Provenance: each value below was estimated by a machine-learned model emulating the named method, and none was calculated or measured. Some random noise has been added.

At the estimated HSE06 hybrid DFT level, the pair binding energy for neutral defects (energy cost of separating the pair) for the Cr_Ga–Mo_Ga pair in zinc blende GaP (F-43m) is about 0.2 eV.
Note on a Fe–H defect pair (Fe_{Si}–H_{N}) in β-silicon nitride: association energy (neutral pair from neutral constituents, energy released on pairing) with estimated HSE06 hybrid DFT is 2.81 eV.
Method: estimated HSE06 hybrid DFT; property: E_bind for neutral pair from neutral constituents (isolated defects minus complex); structure: a Li_{Ti}-As_{Ti} pair in anatase TiO2 (I4_1/amd, No. 141); value: 3.71 eV.
Based on estimated HSE06 hybrid DFT, the binding energy for neutral defects (> 0 is attractive) for Se on Sb's site next to interstitial B in zinc-blende GaSb (F-43m) is estimated at 1.3 eV.
For a complex of P on the Se site and Nb at an interstitial site in 2H-WSe2, estimated HSE06 hybrid DFT gives the complex binding energy (neutral pair from neutral constituents, energy released on pairing) as 2.44 eV.
For substitutional Co on the W site and an adsorbed Li atom in adjacent positions in the monolayer tungsten disulfide lattice, we find the estimated HSE06 hybrid DFT binding energy (neutral pair relative to its separate neutral parts, positive if bound) to be about 2.40 eV.
